Surrogate-model predictions

germanium, nearest-neighbor pair of a germanium vacancy and substitutional tellurium on the germanium sublattice
functional: ML-HSE06
binding energy with the Fermi level at mid-gap: 2.21 eV

monoclinic HfO2, Hf_O substitution next to a lithium interstitial
functional: ML-predicted HSE06
binding energy associated with Hf_O(-1) + Li_i(+1) → Hf_O–Li_i(0): 0.73 eV

wurtzite GaN, complex of substitutional Lu on the Ga sublattice and an extra, interstitial F atom
functional: ML-estimated HSE06
complex binding energy for total charge +1: 0.49 eV

m-ZrO2, nearest-neighbor pair of substitutional W on the Zr sublattice and a Ga_Zr substitution
functional: ML-estimated HSE06
energy released by the reaction Ga_Zr(-1) + W_Zr(+1) → Ga_Zr–W_Zr(0): 0.42 eV

bixbyite In2O3, substitutional Be on the In sublattice next to interstitial Cl
functional: estimated HSE06
energy released by the reaction Be_In(0) + Cl_i(+1) → Be_In–Cl_i(+1): 0.94 eV

tetragonal rutile SnO2, complex of magnesium in place of one tin atom and strontium replacing a tin atom
functional: ML-HSE06
binding energy (positive if they attract) (Mg_Sn(+1) + Sr_Sn(0) → Mg_Sn–Sr_Sn(+1)): 1.87 eV

cubic BN, single S atom replacing N next to a single Zn atom replacing B
functional: ML-estimated HSE06
E_B (neutral): 5.62 eV

bulk 2H-WSe2, Sn_W substitution next to a Mn atom at an interstitial site
functional: ML-estimated HSE06
binding energy (attraction positive) for Sn_W(-1) + Mn_i(+2) → Sn_W–Mn_i(+1): 1.96 eV

4H-SiC, nearest-neighbor pair of a Fe_i interstitial and substitutional O on the C sublattice
functional: ML-predicted HSE06
complex binding energy for total charge +1: 1.18 eV

rock-salt MgO, Fe on Mg's site next to a vacancy of Mg
functional: ML-HSE06
complex binding energy with E_F at the conduction band's bottom: -0.38 eV

antiferrodistortive SrTiO3, B_Ti-Ba_Ti pair
functional: ML-HSE06
reaction energy gain for B_Ti(-1) + Ba_Ti(-2) → B_Ti–Ba_Ti(-3): 0.51 eV

wurtzite AlN (P63mc), Nb_Al-Sc_Al complex
functional: surrogate HSE06
binding energy with the Fermi level at mid-gap: 0.09 eV

silicon, single Pd atom replacing Si next to O substituting for Si
functional: ML-estimated HSE06
pair binding energy at total charge 0: 1.98 eV

crystalline InGaZnO4, with Ga and Zn ordered in rows, O on Zn's site next to interstitial O
functional: surrogate HSE06
complex binding energy with E_F at the valence band's top: 0.33 eV

α-quartz GeO2 (P3121), Cu on Ge's site next to Ga on Ge's site
functional: estimated HSE06
binding energy of the complex formed via Cu_Ge(-1) + Ga_Ge(-1) → Cu_Ge–Ga_Ge(-2): -0.16 eV

rutile TiO2 (P42/mnm), substitutional B on the Ti sublattice paired with a H atom at an interstitial site
functional: estimated HSE06
charge-conserving binding energy for B_Ti(-1) + H_i(+1) → B_Ti–H_i(0): 0.55 eV

B4 ZnO, nearest-neighbor pair of a vacancy on the O site and Be at a Zn site
functional: estimated HSE06
fixed-charge binding energy (q = +2): 0.64 eV

CaF2 (Fm-3m), complex of Sn substituting for Ca and an extra, interstitial H atom
functional: ML-estimated HSE06
stabilization energy of the pair in Sn_Ca(+2) + H_i(+1) → Sn_Ca–H_i(+3): -0.63 eV

α-Al2O3, one Zn atom in place of a host Al atom and a single Be atom replacing Al on neighbouring sites
functional: surrogate HSE06
neutral-state association energy: 0.56 eV

wurtzite BeO, nearest-neighbor pair of an extra, interstitial H atom and La in place of one Be atom
functional: estimated HSE06
binding energy (positive if they attract) (La_Be(+1) + H_i(-1) → La_Be–H_i(0)): 1.54 eV

diamond, Fe on C's site next to Mg on C's site
functional: estimated HSE06
pair binding energy (Fe_C(+1) + Mg_C(+1) → Fe_C–Mg_C(+2)): 4.53 eV

HfZrO4 (Pc), F_O-Fe_Hf pair, an ordered alloy
functional: ML-HSE06
defect-pair binding energy for F_O(0) + Fe_Hf(-3) → F_O–Fe_Hf(-3): 0.78 eV

α-quartz SiO2, one K atom in place of a host Si atom immediately neighbouring the Li_Si substitutional defect
functional: ML-estimated HSE06
equilibrium binding energy at mid-gap: 2.32 eV

zinc-blende GaAs, Na_i defect in the first coordination shell of the Mg-on-Ga substitution
functional: ML-estimated HSE06
binding energy (positive if they attract) (Mg_Ga(-1) + Na_i(+1) → Mg_Ga–Na_i(0)): 0.39 eV

β-Si3N4, phosphorus at a nitrogen site paired with a Ti_Si substitution
functional: ML-estimated HSE06
binding energy (positive if they attract) (between neutral defects): 0.15 eV

bulk 2H-MoS2, one Al atom in place of a host Mo atom and substitutional Mg on the Mo site on neighbouring sites
functional: ML-estimated HSE06
binding energy (positive if they attract) (Al_Mo(-1) + Mg_Mo(0) → Al_Mo–Mg_Mo(-1)): 0.83 eV

zircon, ZrSiO4, nearest-neighbor pair of Ca replacing a Si atom and Al on the Zr site
functional: estimated HSE06
E_B (neutral): 1.86 eV

β-Ga2O3 (C2/m), nearest-neighbour configuration of In on the Ga sublattice and substitutional Cu on the Ga site
functional: ML-estimated HSE06
fixed-charge binding energy for Cu_Ga(+1) + In_Ga(0) → Cu_Ga–In_Ga(+1): 0.03 eV

zinc-blende SiGe (F-43m), Pd on Si's site next to interstitial C, an ordered alloy
functional: estimated HSE06
binding energy of the neutral pair: 1.01 eV

orthorhombic Si2N2O, nearest-neighbor pair of a Ge_Si substitution and F substituting for N
functional: estimated HSE06
binding energy (Fermi level at the valence band's top): 0.25 eV

hexagonal La2O3 (P-3m1), W_La-Zr_La complex
functional: ML-estimated HSE06
association energy for W_La(+3) + Zr_La(+1) → W_La–Zr_La(+4): 0.24 eV